Within ML-r2SCAN with hybrid band edges, the amorphous Ta₀.₈La₀.₂O₁.₉₇N₀.₂₂/GaN insulator-semiconductor interface (remark: a learned potential made the glass; this method failed a lab check) is found to have a conduction band offset (CBO, barrier for electrons) of 1.21 eV.
the amorphous La₀.₇Dy₀.₃O₁.₅/1L-MoTe₂ insulator-semiconductor interface was studied in ML-r2SCAN with hybrid band edges (remark: a learned potential made the glass; this method failed a lab check; 4f levels left out), where its conduction band offset (CBO, barrier for electrons) equals 3.09 eV.
Within ML-r2SCAN with hybrid band edges, the amorphous Ti₀.₆Hf₀.₄O₂/SiGe₃ insulator-semiconductor interface (remark: a learned potential made the glass; this method failed a lab check) is found to have a conduction band offset (CBO, barrier for electrons) of 1.11 eV.
amorphous Hf0.7Lu0.3S1.85 on GaN was studied in ML-r2SCAN with hybrid band edges (remark: a learned potential made the glass; this method failed a lab check), where its conduction band offset (CBO, barrier for electrons) equals 0.97 eV.
amorphous La0.6Ba0.4O0.79N0.34 on 4H-SiC was studied in ML-r2SCAN with hybrid band edges (remark: a learned potential made the glass; this method failed a lab check), where its conduction band offset (CBO, barrier for electrons) equals -0.66 eV.
the amorphous Ca₀.₉Au₀.₁O₁.₀₅/1L-WSe₂ insulator-semiconductor interface was studied in ML-r2SCAN with hybrid band edges (remark: a learned potential made the glass; this method failed a lab check), where its conduction band offset (CBO, barrier for electrons) equals 2.27 eV.
Within ML-r2SCAN with hybrid band edges, the amorphous Pr₀.₈Zr₀.₂O₁.₆/InSb insulator-semiconductor interface (remark: a learned potential made the glass; this method failed a lab check; 4f levels left out) is found to have a conduction band offset (CBO, barrier for electrons) of 3.07 eV.
Within ML-r2SCAN with hybrid band edges, the amorphous Dy₀.₇Lu₀.₃O₁.₅/Ge insulator-semiconductor interface (remark: a learned potential made the glass; this method failed a lab check; 4f levels left out) is found to have a conduction band offset (CBO, barrier for electrons) of 2.54 eV.
the amorphous Sn₀.₆Sc₀.₄O₁.₈/1L-WSe₂ insulator-semiconductor interface was studied in ML-r2SCAN with hybrid band edges (remark: a learned potential made the glass; this method failed a lab check), where its conduction band offset (CBO, barrier for electrons) equals -0.74 eV.
Within ML-r2SCAN with hybrid band edges, the amorphous Tm₀.₇Zr₀.₃O₁.₆₅/GaN insulator-semiconductor interface (remark: a learned potential made the glass; this method failed a lab check; 4f levels left out) is found to have a conduction band offset (CBO, barrier for electrons) of 1.53 eV.
Within ML-r2SCAN with hybrid band edges, amorphous TiZrO4 on 4H-SiC (remark: a learned potential made the glass; this method failed a lab check) is found to have a conduction band offset (CBO, barrier for electrons) of -0.20 eV.
Within ML-r2SCAN with hybrid band edges, the amorphous Ti₀.₇P₀.₃O₂.₁₅/GaN insulator-semiconductor interface (remark: a learned potential made the glass; this method failed a lab check) is found to have a conduction band offset (CBO, barrier for electrons) of 1.18 eV.
Within ML-r2SCAN with hybrid band edges, amorphous SiTiO4 on Si (remark: a learned potential made the glass; this method failed a lab check) is found to have a conduction band offset (CBO, barrier for electrons) of 0.88 eV.
amorphous N0.8Ta0.2O1.7 on 4H-SiC was studied in ML-r2SCAN with hybrid band edges (remark: a learned potential made the glass; this method failed a lab check), where its conduction band offset (CBO, barrier for electrons) equals 1.11 eV.
the amorphous Pr₀.₉Nd₀.₁O₀.₉₁N₀.₃₉/4H-SiC insulator-semiconductor interface was studied in ML-r2SCAN with hybrid band edges (remark: a learned potential made the glass; this method failed a lab check; 4f levels left out), where its conduction band offset (CBO, barrier for electrons) equals -0.58 eV.
Within ML-r2SCAN with hybrid band edges, the amorphous Sc₂Ca₂O₅/GaN insulator-semiconductor interface (remark: a learned potential made the glass; this method failed a lab check) is found to have a conduction band offset (CBO, barrier for electrons) of 1.58 eV.